Neural-network predictions for known or invented materials (not calculations)

ML-r2SCAN+rVV10 run on AgZnSbS3 (Cc), (010) surface finished: ionization energy = 5.89 eV
ML-r2SCAN meta-GGA run on Al2CTe (Pna21, #33), (110) facet finished: ionization energy = 4.82 eV
ML-r2SCAN meta-GGA run on Ba2PrSbO6 (Fm-3m, #225), (210) facet (remark: 4f levels left out) finished: ionization energy = 4.26 eV
ML-r2SCAN+rVV10 run on TeSeO (P21, #4), (10-1) facet finished: ionization energy = 5.59 eV